# Surrogate-model predictions (not simulated directly)

Formula & Space group & Method & Remark & Result \\
\hline
amorphous Zr42Al42Ga11Hf5 oxide & - & ML-r2SCAN meta-GGA & a learned potential made the glass & low-frequency dielectric constant 16 \\
Sn6SiO8 & P63mc & ML-HSE06 hybrid DFT & - & electronic dielectric constant 4.9 \\